A fitted model's guesses for possibly hypothetical materials.

single-layer BiOBr in contact with VSe2 / ML-r2SCAN+rVV10 with HSE06 band edges (remark: this method failed a lab check) / φ_Bn: 0.34 eV
In0.3125Ga0.6875P/Al0.875Ga0.125As on Ge(110) / ML-HSE06 with spin–orbit coupling (remark: this method failed a lab check) / VBM of In0.3125Ga0.6875P relative to Al0.875Ga0.125As: 0.05 eV
amorphous Ge0.22Sb0.22Te0.16Se0.4 / ML-r²SCAN (remark: a learned potential made the glass) / ε(0): 24.4
Ni3CaSc2Ta2O12 (space group P21, no. 4) / ML-HSEsol / optical permittivity ε_opt: 4.43